Output of a DFT surrogate for real and hypothetical materials (not first-principles results):

amorphous Zn9Te74Sb17 by ML-r2SCAN+rVV10 (remark: a learned potential made the glass) → energy of formation -0.01 eV per atom
Dy6Fe6Re3GeB20 (P3m1) by ML-r2SCAN+rVV10 → bulk modulus B 197 GPa
Co(0001) on Ru-ended RuSi(111) (caesium chloride structure) by ML-r2SCAN+rVV10 (remark: this method failed a lab check) → work of separation 3.71 J/m2
Ni2Rh2O5 (P1), Ni and Rh on each other's sites, charge: 0 by ML-r²SCAN → formation energy of a pair of neighbouring anti-site defects 0.29 eV
WScMgNaO$_{6}$ (R3, no. 146) by ML-r²SCAN → bulk modulus B 137 GPa
interface of β-Ga$_{2}$O$_{3}$ with β-(Al$_{x}$Ga$_{1-x}$)$_{2}$O$_{3}$ (x = 0.625), pseudomorphic on β-AlIn$_{0.5}$Ga$_{0.5}$O$_{3}$(010) by an ML model of a dielectric-dependent hybrid + spin-orbit coupling (remark: this method failed a lab check) → valence band discontinuity ΔE$_{v}$ (positive if higher in the first layer) 0.09 eV
Mg$_{5}$Li$_{3}$GeSb$_{3}$ (R3m, no. 160) by ML-HSE06 → estimated bandgap energy 1.13 eV
(Ac,Sc)O$_{x}$-inserted amorphous SiO$_{2}$/HfO$_{2}$ (inserted cations: 75% Ac, 25% Sc) by ML-r²SCAN (remark: a learned potential made the glass; this method failed a lab check; the HfO2 is largely crystalline) → threshold voltage shift -0.518 V
GdB$_{6}$/Ge (111) metal-semiconductor junction by ML-r2SCAN with HSE06 band edges (remark: this method failed a lab check; 4f levels left out) → E$_{c}$ − E$_{F}$ at the interface 0.45 eV
AgLiSe$_{2}$ (P2$_{1}$/c, no. 14) by ML-r²SCAN → clamped-ion permittivity ε$_{∞}$ computed with the r2SCAN functional 10.7
NiCuNpGe$_{2}$B$_{2}$ (C2/m, no. 12) by ML-r²SCAN → Drude plasma energy ħΩ_p 2.31 eV
Pr2SiO4(CCl2) (P-1) by ML-r2SCANh → static k value 10.2
(213)-oriented Zr$_{3}$Mg$_{4}$ surface (I4/mmm, no. 139) by ML-r²SCAN → surface energy 1.27 J/m2
interface of Ba$_{0.5}$Sr$_{0.5}$Sn$_{0.25}$Ge$_{0.75}$O$_{3}$ with BiSc$_{x}$Lu$_{1-x}$O$_{3}$ (x = 0.5), pseudomorphic on PrScO$_{3}$(001) by an ML model of a dielectric-dependent hybrid + spin-orbit coupling (remark: this method failed a lab check) → valence band discontinuity ΔE$_{v}$ (positive if higher in the first layer) -0.96 eV
Fe$_{3}$CoCs$_{3}$O$_{8}$ (R-3m, no. 166) by ML-r2SCAN+U → estimated bandgap energy 1.25 eV
Ga$_{5}$Ir$_{3}$Ca$_{2}$ (Ibam, no. 72) by ML-r²SCAN → estimated bandgap energy 0.00 eV
interface of β-AlGaO$_{3}$ with β-AlIn$_{x}$Ga$_{1-x}$O$_{3}$ (x = 0.5), pseudomorphic on β-Ga$_{2}$O$_{3}$(001) by an ML model of a dielectric-dependent hybrid + spin-orbit coupling (remark: this method failed a lab check) → valence band discontinuity ΔE$_{v}$ (positive if higher in the first layer) -0.17 eV
AlGa$_{2}$La$_{3}$O$_{9}$ (Fmmm, no. 69) by ML-PBEsol+U → static k value 41.6
HfN/InP (001) metal-semiconductor junction by ML-r2SCAN with HSE06 band edges (remark: this method failed a lab check) → E$_{c}$ − E$_{F}$ at the interface 0.35 eV
ScNiGa$_{2}$/c-BN (110) metal-semiconductor junction by ML-r²SCAN → interface energy 3.11 J/m2
Cs4AgAs6NO20 (Pm) by ML-r²SCAN → estimated bandgap energy 1.76 eV
K2NdBi5Se10 (Pmmm) by ML-r2SCAN+rVV10 → ΔE$_{f}$ -0.89 eV per atom
a-Co$_{60}$Fe$_{28}$B$_{12}$ by ML-r²SCAN (remark: a learned potential made the glass) → dens. 8.22 g/cm3
single-layer MoSSe (S side down) supported on Mo (110) by ML-r2SCAN+rVV10 with HSE06 band edges (remark: this method failed a lab check) → E$_{c}$ − E$_{F}$ at the interface 0.65 eV